amorphous (SiO2)0.75(Na2O)0.25
functional: ML-r2SCAN with HSE06's shift
remark: a learned potential made the glass; this method failed a lab check
estimated Tauc gap: 5.65 eV

monolayer ZrSe3 on Co(10-10)
functional: ML-r2SCAN+rVV10 with HSE06 band edges
remark: this method failed a lab check
electron barrier: 0.22 eV

La2PdPt4Au (R-3m)
functional: ML-DFT-r2SCAN
plasma frequency: 3.07 eV

CuTaO4 (Imma), at 300 K
functional: ML-r2SCAN+U
isotopically pure lattice thermal conductivity: 9.2 W/(m K)

LiCuAl2S4 (R3m)
functional: ML-DFT-HSE06
estimated band gap: 2.27 eV

amorphous SiO2/HfO2 interface modified by an oxide layer of 75 at.% Li and 25 at.% La on a cation basis
functional: ML-DFT-r2SCAN
remark: a learned potential made the glass; this method failed a lab check; the HfO2 is largely crystalline
threshold shift: -0.836 V

KFe2S3 (Cmcm), neutral K vacancy, K-rich
functional: ML-DFT-r2SCAN
defect formation energy: 3.60 eV

amorphous Sn65S17W11Zn7 oxide
functional: ML-r2SCAN+rVV10
remark: a learned potential made the glass
density: 5.76 g/cm³

interface of Ge0.1875Si0.8125 with In0.375Al0.625As0.75Sb0.25, strained to Si0.125Ge0.875 (001)
functional: ML-HSE06+SOC
remark: this method failed a lab check
electron barrier from the first layer into the second: 0.62 eV

Sr3Y2Al6Ga6Ag4 (Imm2)
functional: ML-DFT-r2SCAN
estimated band gap: 0.00 eV

ZnSe (001)–Cu3Se2 interface
functional: ML-r2SCAN with HSE06 band edges
remark: this method failed a lab check
electron barrier: 1.61 eV

BeCN2 (P6_3cm), hydrogen in an interstitial position (H_i)
functional: ML-DD-RSH-CAM
remark: further charges may be stable
transition level above valence band (+1/0): 2.85 eV

ZnF2 (101)/Te2O5 (001) heterojunction, lattice match 3
functional: ML-r2SCAN+rVV10 with HSE06 band edges
valence offset (film less substrate): -1.18 eV

SrTl2CrTe3O9 (P-1)
functional: ML-r2SCAN+rVV10
shear modulus: 15.9 GPa

amorphous (HfO2)0.553(ZrO2)0.383(La2O3)0.064
functional: ML-DFT-r2SCAN
remark: a learned potential made the glass
static dielectric constant: 21.6

single-layer SnO contacted by VS2
functional: ML-r2SCAN+rVV10
unrelaxed work of separation: 0.26 J/m²